{"formula": "La2Sc3Pt4", "sg": "P21/c", "xc": "ML-r²SCAN", "plasma frequency ωp [eV]": 2.00}
{"formula": "LiMgTiWO6", "sg": "R3, #146", "xc": "ML-r2SCAN+rVV10", "plasma frequency ωp [eV]": 2.35}